Ba3Ru2PdTh3 (P-62m) / ML-r²SCAN / ε_2^inter(0.75 eV): 45.2
Li4OI2 (I4/mmm) / ML-r²SCAN / density of states effective mass for electrons: 0.55 m_0
Ba2FeScO6 (Pm) / ML-r²SCAN / Curie–Weiss temperature: -2 K
Gd2In3GeO5 (P4/nmm) / ML-r²SCAN / J_s: 0.003 T
Ca3In9Fe2Cu (I4/m) / ML-r²SCAN / reflectance (λ = 550 nm): 61.5 %
Li2BeGeSe2S2 (P21) / ML-r²SCAN / birefringence: 0.086
La3GaO6 (P21/c) / ML-r²SCAN shifted to the HSE06 gap / birefringence at 589 nm: 0.032
Y2Tl2O2TeS (P4mm) / ML-r²SCAN / κ_L,min: 0.477 W/(m K)
Sc3Mg2Ir (Cmmm) / ML-r²SCAN / stiffness matrix element C12: 27 GPa
Nb3InTe7I7 (P-1) / ML-r²SCAN + SOC / conduction band spin-splitting energy: 0.0 meV
CaGa2Te4 (I422) / ML-r²SCAN shifted to the HSE06 gap / n_c(589 nm): 3.90
MgTa11Si24 (C2) / ML-r²SCAN / minimum plasma frequency: 2.07 eV
Zn4Ti3O10 (Pbca), at 300 K / ML-r²SCAN / phonon frequency at which cumulative κ_lat reaches 90% of the total: 242 cm⁻¹
Rb8AcO6 (R-3) / ML-r²SCAN+rVV10 / magnetization M: 0.060 μB/atom
BiGaSb2O8 (C2/c) / ML-r²SCAN / E_coh: 4.36 eV per atom
Ir5Pd4 (P63/mcm) / ML-r²SCAN / Debye temperature from the mean phonon frequency: 272 K
BaCaCuGa (R3m) / ML-r²SCAN+rVV10 / energy of the lowest plasmon mode: 9.0 eV
YNi2 (P63/mmc) / ML-r²SCAN / DOS at the Fermi level: 0.525 per eV per atom
Sr2LuTaO6 (Fm-3m) / ML-r²SCAN / Θ_D: 474 K
Sc3Co3Zn2Si (P-62m) / ML-r²SCAN / Young's modulus E: 134 GPa
YZr2Cu9 (P4/mmm) / ML-r²SCAN / figure of merit ρλ along the optimal transport axis: 12.1 ×10⁻¹⁶ Ω m²
VIr12AuSn2 (I4/mmm) / ML-r²SCAN / DOS at the Fermi level: 0.68 per eV per atom
BaTm2S4 (Pnma) / ML-r²SCAN+rVV10 / stiffness matrix element C66: 37.9 GPa
Ba2(HF)2(HF2)2(VF6)F (P-1) / ML-r²SCAN / electron effective mass m_e* along the c direction: 21.8 m_0